Machine-learning estimates, not calculations

With ML-predicted r2SCAN+rVV10, we obtain for the hexagonal TiB2(10-12)/tetragonal Y2BiO2(001) interface an interface separation energy of 2.7 J/m².
Calculations on the hexagonal Hf3Al3C5(0001)/cubic ZrRu(100) interface with ML-predicted r2SCAN+rVV10 yield an interface separation energy of 4.4 J/m².
With ML-predicted r2SCAN+rVV10, we obtain for the rock-salt InTe(111)/bcc W(110) interface an interface separation energy of 2.2 J/m².
Calculations on the monoclinic NbSb2(001)/trigonal La2O3(0001) interface with ML-predicted r2SCAN+rVV10 (remark: this method failed a lab check: work of separation) yield an interface separation energy of 1.7 J/m².
Calculations on the MAX-phase Zr2InN(0001)/cubic CaO(100) interface with ML-predicted r2SCAN+rVV10 (remark: this method failed a lab check: work of separation) yield an interface separation energy of 0.9 J/m².
With ML-predicted r2SCAN+rVV10, we obtain for the bcc Na(110)/orthorhombic HfSi(001) interface an interface separation energy of 1 J/m².
Calculations on the cubic LaPt2(111)/hexagonal TaSi2(0001) interface with ML-predicted r2SCAN+rVV10 yield an interface separation energy of 3.3 J/m².
With ML-predicted r2SCAN+rVV10, we obtain for the tetragonal TiH2(101)/rhombohedral CuInO2(11-20) interface (remark: this method failed a lab check: work of separation) an interface separation energy of 1.8 J/m².
Calculations on the trigonal Zr5Te6(10-11)/trigonal Ag2F(10-10) interface with ML-predicted r2SCAN+rVV10 yield an interface separation energy of 1.1 J/m².
With ML-predicted r2SCAN+rVV10, we obtain for the hexagonal Zn(0001)/trigonal Ti6O(10-10) interface an interface separation energy of 3.3 J/m².
With ML-predicted r2SCAN+rVV10, we obtain for the hcp Lu(10-11)/cubic LaRh2(111) interface an interface separation energy of 3.1 J/m².
With ML-predicted r2SCAN+rVV10, we obtain for the tetragonal Hf5Te4(110)/tetragonal Mo3B2(100) interface an interface separation energy of 2.5 J/m².
With ML-predicted r2SCAN+rVV10, we obtain for Cmc21 WP2(010) on R-3c TeO3(10-11) (remark: this method failed a lab check: work of separation) an interface separation energy of 3.4 J/m².
Calculations on the cubic TiIr3(110)/rhombohedral Y6WO12(01-12) interface with ML-predicted r2SCAN+rVV10 (remark: this method failed a lab check: work of separation) yield an interface separation energy of 2.1 J/m².
Calculations on the bcc Li(100)/tetragonal Zr2Si(101) interface with ML-predicted r2SCAN+rVV10 yield an interface separation energy of 1.8 J/m².
With ML-predicted r2SCAN+rVV10, we obtain for the monoclinic Pd7Se2(10-1)/tetragonal Sr2TiO4(001) interface (remark: this method failed a lab check: work of separation) an interface separation energy of 1.1 J/m².